Estimates, from a fitted model

Columns: ML-estimated thermal conductivity [W/(m K)]; ML-estimated bulk modulus K [GPa]; ML-estimated melting point [K]
Ag2GeO3 = 1.15 79 1026
Cl3FGe = 1.08 7.7 253
Pb0.91Sn0.09S = 1.18 51 1220
WNiDyLiO6 = 2.47 150 1769
La2SrSiO6 = 2.55 120 2208
Cd0.36Mn0.64Te = 1.75 37 1247
Rb3Bi2I6Br3 = 0.234 13 805
CoTlS2 = 2.40 52 1062